ML-r²SCAN+U predicts that Co3As4O6F6 (#146) has an in-plane (ab) hole effective mass of 23.6 m₀. ML-r²SCAN+U+rVV10 predicts that CsCo2ScCl8 (#12) has a crystallographic density D_x of 2.76 g/cm^3. ML-r²SCAN+rVV10 shifted to the HSE06 gap predicts that Se6H6Tl2O4F2 (#2) has an α_dir(589 nm) of 0.1 per μm. ML-r2SCAN meta-GGA predicts that the (001) surface of C (Pnnm) (from the bulk band edges) has an electron affinity (EA) of 2.53 eV. ML-r²SCAN+U predicts that CsCrW2O8 (#6) has a VB1–VB2 splitting in the spin channel of the VBM of 0.081 eV. ML-r²SCAN+rVV10 shifted to the HSE06 gap predicts that Bi7S10 (#155) has a Δn(589 nm) of 0.32. ML-r2SCAN meta-GGA predicts that CdBeSe2 (#122) (calculated at 300 K) has a κ_L along c of 6.8 W/(m·K). ML-r2SCAN meta-GGA predicts that La2HfO5 (#62) has a zero-point energy correction of 54.4 meV/atom. ML-r2SCAN meta-GGA gives NbPt3Mg2 (#123) a reflectance (λ = 550 nm) of 60.4 %. ML-r²SCAN+U and HSE06 predicts that CrSnSiO6 (P42nm) has a C12 of 214 GPa. ML-r2SCAN meta-GGA gives Ac2SnO (#63) a root-mean-square Fermi velocity of 3.63 ×10⁵ m/s. ML-r²SCAN+rVV10 gives K(110) on KCl(001) (rock salt structure) (remark: this method failed a lab check) a Young's contact angle of 87 degrees. ML-r²SCAN + SOC gives AgTiVO5 (#9) a spin-orbit-induced spin splitting in the conduction band of 0.4 meV. ML-r2SCAN meta-GGA gives Sr3Ir3GaGe2 (#189) a longitudinal wave velocity of 3.81 km s⁻¹. ML-r²SCAN+rVV10 gives BaPd (Cmcm) a crystallographic density D_x of 6.71 g/cm^3. ML-r2SCAN meta-GGA predicts that Ti3Fe3Sn2Ge (#189) has a Fermi-level density of states of 0.527 per eV per atom.